Estimates for ideal, clean interfaces

Within ML-predicted r2SCAN+rVV10, Pm-3m HoRh(100) on C2/m In2Si2O7(110) (remark: this method failed a lab check: work of separation) is found to have a work of separation of 3.1 J/m².
Within ML-predicted r2SCAN+rVV10, a CuAu$_3$ (100)/cubic lead titanate (100) stack (remark: this method failed a lab check: work of separation) is found to have a work of separation of 1.3 J/m².
Within ML-predicted r2SCAN+rVV10, P-4m2 InGaSb2(100) [zincblende (110)] on P42/mnm GeO2(110) is found to have a work of separation of 0.9 J/m².
Within ML-predicted r2SCAN+rVV10, a zirconium diselenide (0001)/scandium phosphate (100) stack is found to have a work of separation of 0.2 J/m².